CoPd₂Sn₄ (R-3m); ML-r2SCAN; B_0: 99 GPa
amorphous La₀.₄₈Bi₀.₂₁Nb₀.₁₈Hf₀.₁₃O₁.₇₄₅; ML-r²SCAN with HSE06's shift (remark: a learned potential made the glass; this method failed a lab check); predicted optical band gap (Tauc): 3.91 eV
ScAlN₂(010) [wurtzite (10-10)]/scandium disilicate (110); ML-r²SCAN+rVV10 (remark: this method failed a lab check); interfacial work of separation: 1.60 J/m²
Ca in Pt at 800 K; ML-r2SCAN; free energy of grain boundary segregation: -0.76 eV
R3m BaTiO3(11-20) on P63/mmc MoTe2(0001); ML-r²SCAN+rVV10 (remark: this method failed a lab check); interfacial work of separation: 0.34 J/m²
Ca₂CrF₈ (P-1); ML-r²SCAN+U (remark: without LO-TO splitting); ω_max(Γ): 651 1/cm
amorphous Si₀.₆₁Ca₀.₂₂Al₀.₁₇O₁.₆₉₅; ML-r2SCAN (remark: a learned potential made the glass); DC dielectric constant: 6.38
B₁₂Fe₇₈Mo₁₀ glass; ML-r2SCAN (remark: a learned potential made the glass); ρ: 7.82 g/cm^3
chromium(110) on a β-gallia-structured gallium oxide (100) substrate; ML-r²SCAN+rVV10 with HSE06 band edges; n-type Schottky barrier height: 0.16 eV
F₆GdK₃ (P2₁/c); ML-r²SCAN+U; ΔH_f: -3.54 eV atom⁻¹
CoScTa₄ (I4/mcm); ML-r²SCAN, quasi-harmonic to first order; r²SCAN orientation-averaged coefficient of linear thermal expansion at 300 K: 6.9 10⁻⁶/K
dithallium tritelluride (Tl₂Te₃) (Pnma); ML-HSE06; predicted electronic band gap: 0.62 eV
Fe₄GaGe (P-62m); ML-r2SCAN; resistivity ρ at 300 K: 24.0 uOhm cm
amorphous Ti₀.₅₂Ta₀.₃₃Al₀.₁₅O₂.₀₉; ML-r²SCAN+rVV10 (remark: a learned potential made the glass); modulus of elasticity in tension: 110 GPa
a-ZrO₂ covered by crystalline HfVN₂; ML-r2SCAN (remark: a learned potential made the glass; this method failed a lab check); effective work function (EWF): 3.51 eV
Cr₂O₆VZn (P1); ML-r²SCAN+U (remark: without LO-TO splitting); ω_max(Γ): 701 1/cm
ruthenium metal (Ru) (P6₃/mmc), isolated Mo solute atom; ML-r2SCAN; ΔH_sol (elemental solute reference): -0.24 eV
U2Mn2C3 (C2/m), (20-1) surface; ML-PBEsol; vacuum work function: 3.23 eV
RhRuO4 (P21/c), (100) surface; ML-RPBE; E_ads(N) from RPBE: 1.53 eV
amorphous Ti41Ta39Al20 oxide; ML-r²SCAN+rVV10 (remark: a learned potential made the glass); formation energy per atom: -3.15 eV atom⁻¹
Au₂SrTe₃ (C2/m); ML-r2SCAN; ΔH_f: -0.63 eV atom⁻¹
amorphous B42K25Si19N14 oxide; ML-r2SCAN (remark: a learned potential made the glass); DC dielectric constant: 5.45
Ba₃CaS₄ (P4/mmm); ML-r²SCAN+rVV10; G-modulus: 27.6 GPa
HfNi₂Ga/silicon(100) Schottky junction, with C segregated at the interface; ML-r2SCAN; interfacial energy σ: 0.63 J/m²